1. Ba4Si2HgTe11 [I-4]: ML-r2SCAN ε_elec from r2SCAN 9
2. K3SbO3 [I-43m]: ML-HSE06 high-frequency dielectric constant ε_∞ 2.9
3. TaO(PO4) (tantalum oxide phosphate) [Cc]: ML-r2SCAN effective mass of electrons 1.6 mₑ
4. cubic InAs(110)/perovskite SrBiO3(10-1) junction: ML-r2SCAN+rVV10 with HSE06 band edges valence band lineup (InAs measured from SrBiO3) 0.5 eV
5. amorphous Mo–Ti (77 at.% Mo and 23 at.% Ti): ML-r2SCAN (remark: a learned potential made the glass) formation energy per atom (E_form) 0.2 eV/atom
6. Ir(001) on a ZnO(10−10) substrate: ML-r2SCAN+rVV10 (remark: this method failed a lab check) reversible work per unit area to separate the interface into two free surfaces 2.2 J m-2
7. Ce2N2ClF [R-3]: ML-r2SCAN+rVV10 effective mass of electrons 14 mₑ
8. monoclinic ScTaO4(010)/tetragonal SnO2(110) junction: ML-r2SCAN+rVV10 with HSE06 band edges valence band lineup (ScTaO4 measured from SnO2) 0.1 eV
9. lithium tin oxide (Li3SnO4) [Pmn2_1]: ML-r2SCAN+U and HSE06 high-frequency dielectric constant ε_∞ 3.0
10. CuPd(110) on a LaScO3(100) substrate: ML-r2SCAN+rVV10 (remark: this method failed a lab check) reversible work per unit area to separate the interface into two free surfaces 1.4 J m-2
11. amorphous Hf58B37Ag5 oxide: ML-r2SCAN with HSE06's shift (remark: a learned potential made the glass; this method failed a lab check) predicted Tauc-plot optical bandgap 5.4 eV
12. scandium titanium nitride (Sc2TiN3) [I4/mmm], (001) face: ML-RPBE N adsorption energy (RPBE) 1.0 eV
13. rhenium carbide (Re2C) [P6_3/mmc], (20-23) face: ML-r2SCAN+rVV10 E_surf 3.8 J m-2
14. Cu2SiNi3Ge2Se6 [Fmm2]: ML-r2SCAN Drude plasma energy ħΩ_p 1.8 eV
15. I4/mcm Zr2Si(101) on Fm-3m TaN(100): ML-r2SCAN+rVV10 (remark: this method failed a lab check) work per unit area to separate the interface into two free surfaces 2.8 J m-2
16. Ni(111) on a MgCO3(10−14) substrate: ML-r2SCAN+rVV10 with HSE06 band edges electron barrier height 2.7 eV
17. intermetallic SrCa3Zn(100) [P2_1/m]: ML-r2SCAN E_surf 0.5 J m-2
18. Rb2GaAlF6 [Fm-3m], F vacancy: ML-HSE06 (remark: further charges may be stable) trap level E_t − E_v (+1/0) 3.7 eV
19. InxGa1−xAs (x = 0.0625)/ZnSe1−xTex (x = 0.625) grown on In0.4375Ga0.5625P(001): ML-HSE06+SOC (remark: this method failed a lab check) conduction band lineup (ZnSe0.375Te0.625 measured from In0.0625Ga0.9375As) 0.6 eV
20. H2Si2O3 [P321]: ML-HSE06 predicted E_g 7.9 eV
21. Sn5S6 [C2/m], S migration by the interstitial mechanism, path: the easiest: ML-r2SCAN+rVV10 on a learned potential's paths migration energy ΔE_m 0.6 eV
22. amorphous silicon boron barium oxide (B/(Si+B+Ba) = 0.16, Ba/(Si+B+Ba) = 0.04): ML-r2SCAN+rVV10 (remark: a learned potential made the glass) formation energy per atom (E_form) -2.9 eV/atom
23. barium neodymium zinc telluride (BaNd2ZnTe5) [I4/mcm]: ML-r2SCAN average lattice thermal conductivity κ_L at 300 K without isotope scattering (Boltzmann transport equation, r2SCAN) 0.6 W m⁻¹ K⁻¹
24. potassium chromium fluoride (K2CrF5) [Pnma], (001) face, from the bulk band edges: ML-HSE06 valence band maximum below the vacuum level 6.2 eV
25. C-type Pr2O3(110)/tetragonal LiOH(001) junction: ML-r2SCAN+rVV10 with HSE06 band edges (remark: 4f levels left out) valence band lineup (Pr2O3 measured from LiOH) 1.4 eV
26. amorphous GaZnSnAlOx (Ga:Zn:Sn:Al = 35:30:20:15): ML-r2SCAN+rVV10 (remark: a learned potential made the glass) Young modulus 116 GPa
27. Zn(NH3)TiO3(010) [Pna2_1]: ML-r2SCAN+rVV10 valence band maximum below the vacuum level 6.3 eV
28. calcium gallium oxide (Ca3Ga2O6) [R3]: ML-HSE06 predicted E_g 4.6 eV
29. KCeP4O12 [Pnma]: ML-r2SCAN+rVV10 heat of formation -2.7 eV/atom
30. CaTi2Si4O12 [P1]: ML-r2SCAN+U effective mass of electrons 24 mₑ
31. Ba3Ti3Zn2Ga3N10 [C2/c], Ti_Ga: ML-r2SCAN with HSE06 band edges (remark: further charges may be stable) trap level E_t − E_v (+1/0) 1.6 eV
32. Fm-3m Pt(111) on Pm-3m LuMg(100): ML-r2SCAN+rVV10 (remark: this method failed a lab check) work per unit area to separate the interface into two free surfaces 5.2 J m-2